Predictions of a model fitted to DFT for possibly hypothetical materials (not simulated directly):

With ML-r²SCAN, we obtain for YNiRh (Imma, #74) a permittivity at 633 nm (ε1) of -6.
With ML-r²SCAN, we obtain for Cu2Au4GaIn (P3m1, #156) a permittivity at 633 nm (ε1) of -13.